Surrogate-model predictions

- ScPt3(110) deposited on CuTe(001): surrogate r2SCAN+rVV10 interfacial work of separation 1.83 J/m²
- Fm-3m LaSe(100) on Fm-3m SrSe(100): surrogate r2SCAN+rVV10 (remark: this method failed a lab check: work of separation) interfacial work of separation 1.19 J/m²
- P63/mmc ZrNi3(10-10) on P63/mmc AlTi4N3(0001): surrogate r2SCAN+rVV10 interfacial work of separation 5.17 J/m²
- FeSi(110) deposited on SrHBr(001): surrogate r2SCAN+rVV10 interfacial work of separation 0.3 J/m²
- ZrGeTe4(010) deposited on Sr2Sn(001): surrogate r2SCAN+rVV10 interfacial work of separation 0.96 J/m²
- ScPt(110) deposited on Er(0001): surrogate r2SCAN+rVV10 interfacial work of separation 2.81 J/m²
- TaRu(111) deposited on ThRh3(100): surrogate r2SCAN+rVV10 interfacial work of separation 5.85 J/m²
- Fd-3m LaRh2(111) on P4/nmm Bi2OS2(001): surrogate r2SCAN+rVV10 (remark: this method failed a lab check: work of separation) interfacial work of separation 1.63 J/m²
- LuMg(100) deposited on Al(111): surrogate r2SCAN+rVV10 interfacial work of separation 2.59 J/m²
- WSi2(001) deposited on MnPt(001): surrogate r2SCAN+rVV10 interfacial work of separation 3.73 J/m²
- NiS(11-20) deposited on Ag3Sn(001): surrogate r2SCAN+rVV10 interfacial work of separation 1.09 J/m²
- Mo(110) deposited on Nb2AlC(0001): surrogate r2SCAN+rVV10 interfacial work of separation 5.37 J/m²